Estimates, from a fitted model

For each compound: ML-estimated θ_D [K]; ML-estimated thermal conductivity [W/(m K)]; ML-estimated modulus of rigidity [gigapascals]; ML-estimated atomic volume [Å^3]; ML-estimated formation enthalpy [eV/atom]
manganese nickel copper selenide (MnNi0.11Cu0.89Se) | 250, 1.70, 27.3, 17.44, -0.48
YMg6V6 intermetallic | 390, 11.2, 39.8, 18.57, 0.06
Cu0.97Pt0.03Sc2 intermetallic | 310, 6.8, 28.7, 19.79, -0.26
titanium niobium gallium silicide (Ti4.998Nb0.01Ga0.64Si2.352) | 540, 9.6, 89, 15.67, -0.72
Nb2PdIn8 | 210, 17.6, 37.5, 21.4, -0.22
lithium lanthanum antimonide (Li3LaSb2) | 300, 2.43, 32.8, 22.7, -0.95
SeFe4As12 (Im-3, #204) | 410, 3.92, 87, 16.69, -0.26
Na0.66Al0.98Si1.34Mn0.014 | 400, 3.85, 24.9, 20.1, -0.12